Properties predicted by machine learning (not calculations)

With ML-r2SCAN with HSE06 band edges, we obtain for Ni on V's site in NaVO2F2 (space group P21) (in the growth that favours it most) (remark: further charges may be stable) a formation energy with Fermi level at valence band top (charge 0) of 3.26 eV.

With ML-r2SCAN+rVV10 with HSE06 band edges, we obtain for Cd on Zn's site in ZnHgCd2Se4 (space group P-31m) (in the growth that favours it most) (remark: further charges may be stable) a formation energy with Fermi level at valence band top (charge 0) of -0.02 eV.

With ML-r2SCAN+rVV10 with HSE06 band edges, we obtain for La on Hg's site in MgZnHg2Te4 (space group P-31m) (in the growth that favours it most) (remark: further charges may be stable) a formation energy with Fermi level at valence band top (charge 0) of 1.74 eV.

With ML-r2SCAN with HSE06 band edges, we obtain for an Al-for-Hf substitution in monoclinic BaHf2O5 (space group C2/m) (in the growth that favours it most) (remark: further charges may be stable) a formation energy with Fermi level at valence band top (charge 0) of 1.61 eV.

With ML-r2SCAN with HSE06 band edges, we obtain for Cl on O's site in BaLa2ZnO5 (space group I4/mcm) (in the growth that favours it most) (remark: further charges may be stable) a formation energy with Fermi level at valence band top (charge 0) of 3.76 eV.

With ML-r2SCAN with HSE06 band edges, we obtain for a Cl-for-O substitution in triclinic Cu2WO4 (space group P-1) (in the growth that favours it most) (remark: further charges may be stable) a formation energy with Fermi level at valence band top (charge 0) of 2.11 eV.

With ML-r2SCAN+rVV10 with HSE06 band edges, we obtain for a Sn-for-In substitution in tetragonal AgCd2InSe4 (space group I-42m) (in the growth that favours it most) (remark: further charges may be stable) a formation energy with Fermi level at valence band top (charge 0) of 0.68 eV.

With ML-r2SCAN with HSE06 band edges, we obtain for a Zr-for-In substitution in orthorhombic BaIn2O4 (space group Pnma) (in the growth that favours it most) (remark: further charges may be stable) a formation energy with Fermi level at valence band top (charge 0) of 0.61 eV.

Calculations on a Li-for-Mg substitution in rhombohedral MgZrN2 (space group R-3m) (in the growth that favours it most) with ML-r2SCAN with HSE06 band edges (remark: further charges may be stable) yield a formation energy with Fermi level at valence band top (charge 0) of 2.19 eV.

With ML-r2SCAN+rVV10 with HSE06 band edges, we obtain for V on Ti's site in Pb2Ti3O8 (space group C2/m) (in the growth that favours it most) (remark: further charges may be stable) a formation energy with Fermi level at valence band top (charge 0) of 0.20 eV.

Calculations on an Au-for-Se substitution in triclinic Rb3GePSe7 (space group P-1) (in the growth that favours it most) with ML-r2SCAN+rVV10 with HSE06 band edges (remark: further charges may be stable) yield a formation energy with Fermi level at valence band top (charge 0) of 1.25 eV.

Calculations on a Ru-for-Mg substitution in rhombohedral Mg2CdPoSe2 (space group R3) (in the growth that favours it most) with ML-r2SCAN+rVV10 with HSE06 band edges (remark: further charges may be stable) yield a formation energy with Fermi level at valence band top (charge 0) of 2.14 eV.